Estimates for ideal, clean interfaces

ML-estimated r2SCAN+rVV10 gives Mo(110) on YVO4(110) (zircon structure) (remark: this method failed a lab check: a work of adhesion's change between two substrates) an interfacial work of separation of 1.7 J/m^2.
ML-estimated r2SCAN+rVV10 gives Pd₂B(101)/WC(101̄1) an interfacial work of separation of 3.7 J/m^2.
ML-estimated r2SCAN+rVV10 gives Hf₂Si(101)/NiGe(011) an interfacial work of separation of 3.1 J/m^2.
ML-estimated r2SCAN+rVV10 gives Sr(001)/γ-LiAlO2-structured LiAlO₂(100) (remark: this method failed a lab check: a work of adhesion's change between two substrates) an interfacial work of separation of 0.4 J/m^2.